Estimates, from a fitted model

Columns: ML-estimated bulk modulus [GPa]; ML-estimated total thermal conductivity [W m⁻¹ K⁻¹]
O₁₀Sm₆Sn | 140 1.55
CdFe₃Br₈ | 21 1.32
Ba₃MoNb₀.₅Ta₀.₅O₈.₅ | 72 1.11
SbGe | 41 17.5
Cd₆GeO₈ | 140 3.64
MgGeO₅.₉S₀.₁H₆ | 49 1.85
Ta2Si | 220 24.1
C₆H₄FeN₃O₄Mn | 30 2.70